Estimates for ideal, clean interfaces

| formula | theory | remark | work of separation [J/m²] |
|---|---|---|---|
| Ti₈C₅(011̄2) grown on copper antimony disulfide (001) | surrogate r2SCAN+rVV10 | this method failed a lab check: work of separation | 2.95 |
| SrHg(111) grown on zinc fluoride (100) | surrogate r2SCAN+rVV10 | this method failed a lab check: work of separation | 1.39 |
| F-43m SiGe(110) on R-3m SnSb2Te4(0001) | surrogate r2SCAN+rVV10 | - | 0.61 |
| Fm-3m Ca(110) on Cmc21 Ge2ON2(110) | surrogate r2SCAN+rVV10 | this method failed a lab check: work of separation | 3.38 |
| titanium silicon carbide (101̄2) grown on molybdenum disilicide (001) | surrogate r2SCAN+rVV10 | - | 3.54 |
| trigonal germanium dioxide (011̄1) grown on trigonal silica(011̄1) | surrogate r2SCAN+rVV10 | - | 2.51 |
| Ti₂InN(0001) grown on Co₂MnSi(111) | surrogate r2SCAN+rVV10 | - | 4.91 |
| CuZn(110)/barium fluoride (111) interface | surrogate r2SCAN+rVV10 | this method failed a lab check: a work of adhesion's change between two substrates | 0.43 |
| rhenium(0001) grown on copper(110) | surrogate r2SCAN+rVV10 | - | 3.61 |
| holmium monotelluride (100) grown on Ir₃Ge₇(100) | surrogate r2SCAN+rVV10 | - | 1.6 |
| nickel(110) grown on niobium(110) | surrogate r2SCAN+rVV10 | - | 4.57 |
| R-3m NaRhO2(0001) on P63mc GaN(0001)A | surrogate r2SCAN+rVV10 | - | 1.48 |
| C2/m Ni3Sn4(100) on Pm-3m Cu3Au(100) | surrogate r2SCAN+rVV10 | - | 2.93 |
| Pm-3m NiAl(110) on I4/mcm Ta2B(001) | surrogate r2SCAN+rVV10 | - | 3.95 |
| diyttrium carbide (0001) grown on silver indium oxide (011̄2) | surrogate r2SCAN+rVV10 | this method failed a lab check: work of separation | 3.72 |
| diiridium phosphide (110) grown on magnesium germanium phosphide (110) | surrogate r2SCAN+rVV10 | this method failed a lab check: work of separation | 2.68 |
| palladium(001)/beryllium oxide (112̄0) interface | surrogate r2SCAN+rVV10 | this method failed a lab check: a work of adhesion's change between two substrates | 0.87 |
| nickel monoaluminide (110)/Co-ended cobalt monosilicide (111) interface | surrogate r2SCAN+rVV10 | this method has passed no lab check, and failed one on pairs that react | 3 |
| Sr₄As₂O(001) grown on magnesium telluride (112̄0) | surrogate r2SCAN+rVV10 | - | 0.56 |
| Mo₃B₂(100) grown on calcium(110) | surrogate r2SCAN+rVV10 | - | 2.35 |
| A15 tungsten(110) grown on barium hexafluorostannate (011̄2) | surrogate r2SCAN+rVV10 | this method failed a lab check: work of separation | 2.43 |
| NbPd₃(001) grown on antimony(0001) | surrogate r2SCAN+rVV10 | - | 1.84 |
| lithium phosphide (0001) grown on CaAgAs(101̄0) | surrogate r2SCAN+rVV10 | - | 1.37 |
| indium(101) grown on LaMg₃(111) | surrogate r2SCAN+rVV10 | - | 2.24 |